Machine-learning estimates, not calculations

1. iridium oxide (101) (rutile type)–cobalt aluminide (110) interface: ML-predicted r²SCAN+rVV10 (remark: this method has passed no lab check, and failed one on pairs that react) work of separation 3.6 J/m²
2. Fm-3m BaS(100) on Fm-3m AgBr(100): ML-predicted r²SCAN+rVV10 work of separation 0.7 J/m²
3. calcium molybdate (101) covered by zinc diselenide (100): ML-predicted r²SCAN+rVV10 work of separation 0.3 J/m²
4. zirconium germanate (112) covered by tantalum(100): ML-predicted r²SCAN+rVV10 (remark: this method failed a lab check: work of separation) work of separation 3.5 J/m²
5. trigonal silica(01-11) covered by bismuth(01-12): ML-predicted r²SCAN+rVV10 (remark: this method failed a lab check: work of separation) work of separation 0.6 J/m²
6. AgScO2(0001) covered by lanthanum ferrite (110): ML-predicted r²SCAN+rVV10 work of separation 1.8 J/m²
7. palladium ditelluride (0001) covered by tungsten carbide (11-20): ML-predicted r²SCAN+rVV10 work of separation 1.8 J/m²
8. P4/nmm BiOCl(001) on Pnma GdGaO3(001): ML-predicted r²SCAN+rVV10 work of separation 0.6 J/m²
9. Sc3InN(100) covered by tantalum phosphide (101): ML-predicted r²SCAN+rVV10 work of separation 3.2 J/m²
10. Nb2AlC(0001) covered by TiTc(110): ML-predicted r²SCAN+rVV10 work of separation 5.4 J/m²
11. zirconia(110) (polar orthorhombic hafnia structure)–platinum(111) interface: ML-predicted r²SCAN+rVV10 (remark: this method failed a lab check: a work of adhesion's change between two substrates) work of separation 1.6 J/m²
12. BaAg2(112) covered by dinickel silicide (001): ML-predicted r²SCAN+rVV10 work of separation 2.2 J/m²
13. Cmcm TiSi2(010) on I-43d Bi4Si3O12(100): ML-predicted r²SCAN+rVV10 (remark: this method failed a lab check: work of separation) work of separation 1.7 J/m²
14. triiron aluminide (111) covered by thorium(110): ML-predicted r²SCAN+rVV10 work of separation 3.3 J/m²
15. Pm-3m NbO(100) on P63/mmc AuSn(10-10): ML-predicted r²SCAN+rVV10 work of separation 2.7 J/m²
16. Immm Rb2PtS2(011) on P42/mnm GeO2(110): ML-predicted r²SCAN+rVV10 work of separation 0.8 J/m²